ZnCu4 in I4/mmm / ML-r2SCAN / figure of merit ρλ along the optimal transport axis: 6.9 ×10⁻¹⁶ Ω m²
Ca5Pb3 in P63/mcm / ML-r2SCAN / figure of merit ρλ along the optimal transport axis: 25.5 ×10⁻¹⁶ Ω m²
CaMgAg in Cmcm / ML-r2SCAN / figure of merit ρλ along the optimal transport axis: 11.7 ×10⁻¹⁶ Ω m²
Mg5Pd4Zn4 in I4/m / ML-r2SCAN / figure of merit ρλ along the optimal transport axis: 11.7 ×10⁻¹⁶ Ω m²
Al4PSe3 in Cmmm / ML-r2SCAN / figure of merit ρλ along the optimal transport axis: 16.3 ×10⁻¹⁶ Ω m²
BiNi9Zn2 in Amm2 / ML-r2SCAN / figure of merit ρλ along the optimal transport axis: 12.4 ×10⁻¹⁶ Ω m²
Mn6AlGe in P4/mmm / ML-r2SCAN / figure of merit ρλ along the optimal transport axis: 14.4 ×10⁻¹⁶ Ω m²
MgPd4Ga3 in R3 / ML-r2SCAN / figure of merit ρλ along the optimal transport axis: 12.5 ×10⁻¹⁶ Ω m²
CrRh6Zn in P4/mmm / ML-r2SCAN / figure of merit ρλ along the optimal transport axis: 7.6 ×10⁻¹⁶ Ω m²
Sc8Fe2Ti in P-3m1 / ML-r2SCAN / figure of merit ρλ along the optimal transport axis: 27.7 ×10⁻¹⁶ Ω m²
Zr3AuAl3 in Cmcm / ML-r2SCAN / figure of merit ρλ along the optimal transport axis: 11.1 ×10⁻¹⁶ Ω m²
Ca2IrPd9 in P4/mmm / ML-r2SCAN / figure of merit ρλ along the optimal transport axis: 13.1 ×10⁻¹⁶ Ω m²
CoPd2Si2 in R-3m / ML-r2SCAN / figure of merit ρλ along the optimal transport axis: 12.3 ×10⁻¹⁶ Ω m²
Zr6As2O in Cm / ML-r2SCAN / figure of merit ρλ along the optimal transport axis: 24.9 ×10⁻¹⁶ Ω m²
Nb3MnB7 in Cmcm / ML-r2SCAN / figure of merit ρλ along the optimal transport axis: 14.8 ×10⁻¹⁶ Ω m²
Ca2Pt2Ge in Fdd2 / ML-r2SCAN / figure of merit ρλ along the optimal transport axis: 18.8 ×10⁻¹⁶ Ω m²